Surrogate-model predictions

At the surrogate HSE06 level, Hf substituting for Si next to Nb at a Si site in alpha-quartz SiO2 (P3221) shows a complex binding energy, Hf_Si(0) + Nb_Si(+1) → Hf_Si–Nb_Si(+1) of 0.13 eV.
At the surrogate HSE06 level, Cd on Si's site next to Se on N's site in beta-Si3N4 (P63/m) shows a fixed-charge binding energy (q = 0) of 1.27 eV.